Rough figures, taken from calculations and perturbed at random

Crystal & Symmetry & System & Theory & Trap depth E_c − E_t (0/1-) [eV] \\
\hline
diamond cubic Si & Fd-3m & B on Si's site next to interstitial Ni & approximate HSE & 0.41 \\